Calculated results with some random noise added

When the B_Si-V_Ge pair in zinc-blende SiGe [F-43m] (an ordered alloy) is calculated with approximate HSE06 (remark: B_Si–v_Ge(0) can rearrange into a lower defect; B_Si(-1) can rearrange into a lower defect; v_Ge(0) can rearrange into a lower defect), the neutral complex dissociation energy is 0.74 eV.

When Ca on Al's site next to Ca on Al's site in alpha-Al2O3 [R-3c] is calculated with approximate HSE06, the binding energy at E_F = mid-gap is -0.56 eV.

We ran approximate HSE06 on Sc occupying one Ga site adjacent to the H interstitial in wurtzite GaN and found that its binding energy with pair and constituents neutral is -0.28 eV.

We ran approximate HSE06 on a nearest-neighbor pair of a lithium interstitial and substitutional gallium on the silicon sublattice in low quartz (SiO2) (remark: Ga_Si–Li_i can rearrange into a lower defect) and found that its stabilization energy of the pair in Ga_Si(0) + Li_i(+1) → Ga_Si–Li_i(+1) is 0.36 eV.

When a nearest-neighbor pair of a nitrogen vacancy and aluminum substituting for boron in bulk hexagonal BN is calculated with approximate HSE06, the complex binding energy, Al_B(0) + v_N(0) → Al_B–v_N(0) is 2.77 eV.

We ran approximate HSE06 on zinc replacing a tin atom paired with a hydrogen atom at an interstitial site in tetragonal rutile SnO2 and found that its defect-pair binding energy for Zn_Sn(-1) + H_i(+1) → Zn_Sn–H_i(0) is 1.2 eV.

We ran approximate HSE06 on N substituting for O with interstitial F as its nearest neighbour in InGaZnO4 [P2/m] (an ordered alloy) (remark: N_O–F_i(0) can rearrange into a lower defect; the host may rearrange around N_O–F_i(0); N_O–F_i can rearrange into a lower defect; F_i can rearrange into a lower defect) and found that its charge-neutral pair binding energy is 1.6 eV.

When a H interstitial next to an extra, interstitial H atom in tungstenite (WS2) [P63/mmc] is calculated with approximate HSE06, the binding energy of the neutral pair is 2.62 eV.

We ran approximate HSE06 on the nearest-neighbour pair of Si at a site normally held by B and a vacancy left by a missing B atom in zinc-blende BAs and found that its binding energy in the neutral charge state is 1.34 eV.

We ran approximate HSE06 on the Mg_Si substitutional defect as a nearest neighbour of one Be atom in place of a host Si atom in 4H-SiC and found that its binding energy (positive if they attract) (Be_Si(-2) + Mg_Si(-1) → Be_Si–Mg_Si(-3)) is -0.21 eV.

We ran approximate HSE06 on a complex of an empty S lattice site and the Zn monovacancy at nearest-neighbour separation in zinc-blende ZnS [F-43m] (remark: the host may rearrange around v_S–v_Zn(+2)) and found that its complex binding energy for total charge +2 is 1.14 eV.

When the Ge_Si substitutional defect adjacent to one Mg atom in place of a host Si atom in β-Si3N4 is calculated with approximate HSE06 (remark: Ge_Si–Mg_Si(-2) is lower with its parts further apart), the binding energy evaluated at mid-gap is -0.13 eV.

When F on O's site next to Nb on Hf's site in monoclinic HfO2 is calculated with approximate HSE06, the binding energy (positive if they attract) (F_O(+1) + Nb_Hf(-1) → F_O–Nb_Hf(0)) is 0.26 eV.

We ran approximate HSE06 on a nearest-neighbor pair of interstitial Ga and In on the Ga site in beta-Ga2O3 [C2/m] and found that its binding energy of the pair in charge state +1 is 0.56 eV.

When a single N atom replacing Si next to a single Sb atom replacing Si in silicon is calculated with approximate HSE06, the fixed-charge binding energy for N_Si(-1) + Sb_Si(+1) → N_Si–Sb_Si(0) is 1.57 eV.

When Ti replacing a Mg atom next to the O vacancy in rock-salt MgO is calculated with approximate HSE06, the complex binding energy, Ti_Mg(+2) + v_O(+1) → Ti_Mg–v_O(+3) is -1.16 eV.